Estimates, from a fitted model

# ML-estimated elastic constant C33 [gigapascals]; ML-estimated total thermal conductivity [W/(m K)]; ML-estimated enthalpy of formation [eV per atom]; ML-estimated shear modulus [GPa]; ML-estimated modulus of compression [gigapascals]
Eu0.97Tb0.03Al4: 120 17.8 -0.31 33.6 58
Be2CO4: 202 9.8 -2.4 56 100
Al0.3Sc0.7N: 391 9.0 -2.0 146 200
La2Mg3B4Ru4: 189 10.1 -0.46 67 120
YMg3Cu: 85 27.8 -0.16 27.0 50
GaDy2SbO7: 317 2.16 -2.9 93 190
Be2Zr0.2Si0.8O4: 335 9.1 -3.2 92 180
Cd5CoSm: 119 26.8 -0.19 31.6 73
LaB3F12: 61 2.78 -3.5 16.3 34
Fe0.97Co0.03F3: 88 4.55 -2.6 31.3 18
Mg0.044Ti0.0018Hf0.0422Al0.912N: 335 14.4 -1.6 111 190
InS4Sb: 42.5 1.54 -0.40 15.2 27
SbS2 (I41/a): 39.9 1.87 -0.25 17.4 30
Al3Gd7Si4O23: 300 2.97 -3.6 77 160
YbVSn2O8: 270 3.89 -2.5 65 150
MoLiKO4: 44.6 1.95 -2.3 13.7 27